Estimates, from a fitted model

Columns: ML-estimated enthalpy of formation [eV/atom]; ML-estimated Young's modulus [GPa]; ML-estimated volume per atom [Å³/atom]; ML-estimated coefficient of thermal conductivity [W m⁻¹ K⁻¹]
K3AlH6: -0.32, 35, 15.4, 2.48
BeGeTe2: -0.28, 52, 25, 4.52
Sn2Nd2S4O17: -2.2, 67, 13.7, 1.89
NaPO2F2: -2.7, 32, 13.8, 1.62
Tb2WO2: -2.3, 190, 15.5, 4.36
Zr3Si: -0.63, 170, 20, 6.6
ZrBr4: -1.6, 16, 33, 0.93
Ba5Cd3: -0.24, 22, 45, 11.3
Y2CdO4: -3.2, 140, 14.9, 4.99
Li13Mg3Te3H13: -0.59, 61, 12.8, 2.89
Ca0.02Mg0.98H8Cl2O4: -1.3, 32, 11.0, 1.82
neodymium dioxide (NdO2): -3.2, 160, 13.9, 4.62
KZrHg2Pd2: -0.45, 71, 22, 18.2
YNiGe2: -0.75, 120, 17.5, 18.8
EuSm2O4: -3.6, 150, 15.6, 2.36
Ca3Mg3Nb2Ge7O24: -2.5, 120, 12.6, 2.16